Machine-learning estimates for materials that may not exist:

At the ML-r2SCAN level, a neutral Fe vacancy in Zn2FeSbPO3 in P4/nmm (Fe-rich) shows a defect formation energy of 0.82 eV.